Machine-learning estimates for materials that may not exist.

## amorphous Ni50La46P4
ML-DFT (r2SCAN) results
remark: a learned potential made the glass; the modulus is about 15% above a fully relaxed glass's
Young's modulus of elasticity: 40.6 GPa

## amorphous As–Sb–P (11 at.% As, 39 at.% Sb and 50 at.% P)
ML-r²SCAN+rVV10 results
remark: a learned potential made the glass
Young's modulus of elasticity: 33.9 GPa

## amorphous Ge21Sb11Ga12Se56
ML-r²SCAN+rVV10 results
remark: a learned potential made the glass
Young's modulus of elasticity: 26.3 GPa

## amorphous Zn<sub>0.52</sub>Al<sub>0.32</sub>In<sub>0.16</sub>O<sub>x</sub>
ML-r²SCAN+rVV10 results
remark: a learned potential made the glass
Young's modulus of elasticity: 105 GPa

## amorphous Hf68Cu21Al11 oxide
ML-r²SCAN+rVV10 results
remark: a learned potential made the glass
Young's modulus of elasticity: 138 GPa

## amorphous Ge–Sb–Se–S (4 at.% Ge, 17 at.% Sb, 11 at.% Se and 68 at.% S)
ML-r²SCAN+rVV10 results
remark: a learned potential made the glass
Young's modulus of elasticity: 14.7 GPa

## amorphous Ge–Te–S (31 at.% Ge, 30 at.% Te and 39 at.% S)
ML-r²SCAN+rVV10 results
remark: a learned potential made the glass
Young's modulus of elasticity: 19.3 GPa

## amorphous As–Te–Se–S (6 at.% As, 26 at.% Te, 4 at.% Se and 64 at.% S)
ML-r²SCAN+rVV10 results
remark: a learned potential made the glass
Young's modulus of elasticity: 13.7 GPa

## amorphous Si73La14Ca13 oxynitride with 50% N
ML-r²SCAN+rVV10 results
remark: a learned potential made the glass
Young's modulus of elasticity: 123 GPa

## amorphous Si74Nb26 oxynitride with 18% N
ML-r²SCAN+rVV10 results
remark: a learned potential made the glass
Young's modulus of elasticity: 85 GPa

## amorphous Te75Ca25 oxide
ML-r²SCAN+rVV10 results
remark: a learned potential made the glass
Young's modulus of elasticity: 43.4 GPa

## amorphous K55P20Al17Li8 oxide
ML-r²SCAN+rVV10 results
remark: a learned potential made the glass
Young's modulus of elasticity: 34.8 GPa